Output of a DFT surrogate for known or invented materials.

CaGeN in P4/nmm, No. 129
functional: ML-DFT (r2SCAN)
intrinsic resistivity at 300 K: 19.6 uOhm cm

intermetallic LaAu5 in P6/mmm, No. 191
functional: ML-DFT (r2SCAN)
intrinsic resistivity at 300 K: 31.3 uOhm cm

Er2C2Te in C2/c, No. 15
functional: ML-DFT (r2SCAN)
intrinsic resistivity at 300 K: 69 uOhm cm

intermetallic LaInRhAu in Pmm2, No. 25
functional: ML-DFT (r2SCAN)
intrinsic resistivity at 300 K: 36.5 uOhm cm